1. Y2Zr2Hf3 [C2/m]: ML-r2SCAN mean sound speed 2.39 km s⁻¹